| Formula | Symmetry | Functional | Incompressibility [GPa] |
|---|---|---|---|
| Ba7Si9O24 | #1 | ML-r²SCAN | 62 |
| Sn4TcLi | #140 | ML-r2SCAN+rVV10 | 79 |